Properties predicted by machine learning for real and hypothetical materials

- ZnMnTeSe in P1: ML-r²SCAN+rVV10 estimated VBM–CBM gap 1.91 eV
- amorphous SiO2/HfO2 with an oxide layer of 75% Ba and 25% Ra: ML-r2SCAN (remark: a learned potential made the glass; this method failed a lab check; the HfO2 is largely crystalline) change in threshold voltage -1.321 V
- junction between β-AlInxGa1−xO3 (x = 0.5) and β-Al1.5In0.25Ga0.25O3 on β-Ga2O3(−201): an ML model of a dielectric-dependent hybrid with spin–orbit coupling (remark: this method failed a lab check) VBO (first layer relative to the second layer) 0.44 eV
- Sr2PtSi2 in C2/m: ML-r2SCAN bulk modulus B0 58 GPa
- ScTaO4 in Pnc2, Ti on the Ta site (TiTa): ML-HSE06 (remark: further charges may be stable) (0/+) charge transition level above the VBM 0.80 eV
- Sr2CoAlO6 in P-421m: ML-r2SCAN estimated VBM–CBM gap 0.00 eV
- BaZn3(BSe3)2F2 in P-3: ML-r2SCAN (remark: without LO-TO splitting) maximum zone-center phonon frequency (no LO-TO splitting) 993 cm-1
- In2TeO3 in Pnma: ML-r²SCAN+U bulk modulus B0 53 GPa